Machine-learning estimates for possibly hypothetical materials (not simulated directly).

ML-r2SCAN meta-GGA predicts that Mg3MnGa6Fe7Ru3 in #63 has an interband ε2 (0.75 eV) of 48.7.
ML-r2SCAN meta-GGA gives Li2TlAsS4 in #121 (300 K) a lattice thermal diffusivity of 0.48 mm²/s.
ML-DD-RSH-CAM gives a Si_{B} center in CsNbB2O6 in #31 (remark: further charges may be stable) a transition level below conduction band (+1/0) of 1.37 eV.
ML-r2SCAN meta-GGA gives CrCo3BiN4 in #156 a lowest plasma frequency of 0.88 eV.
ML-r2SCAN meta-GGA predicts that La2Pd3InSn4 in #115 has a colour CIELAB (L*) of 77.1.
ML-r2SCAN meta-GGA gives VFe3Si3Mo2 in #160 a transverse sound speed of 4.01 km/s.
ML-r2SCAN+rVV10 with HSE06 band edges gives a Se_{i} center in PbSe (lead selenide) in #62 (growth conditions most conducive to defect formation) (remark: further charges may be stable) a formation energy with Fermi level at valence band top (charge -1) of 2.77 eV.
ML-r2SCAN+rVV10 gives Cs3Rb3Gd4Br18 in C2 (at 300 K) a lattice thermal conductivity (c) of 0.310 W/(m K).